Machine-learning estimates, not calculations

- cubic ZnGa2O4(110) grown on tetragonal Cu2ZnSiTe4(110): ML-r2SCAN+rVV10 interfacial work of separation 0.95 J m⁻²
- Ga(010)/O-terminated PdCoO2(0001): ML-r2SCAN+rVV10 (remark: this method has passed no lab check, and failed one on pairs that react) interfacial work of separation 3.21 J m⁻²
- hexagonal LaCu2(10-11) grown on rhombohedral RbHoSe2(0001): ML-r2SCAN+rVV10 (remark: this method failed a lab check: work of separation) interfacial work of separation 0.35 J m⁻²
- P63/mmc Sr(10-10) on P-3m1 Li2CeP2(0001): ML-r2SCAN+rVV10 (remark: this method failed a lab check: work of separation) interfacial work of separation 1.26 J m⁻²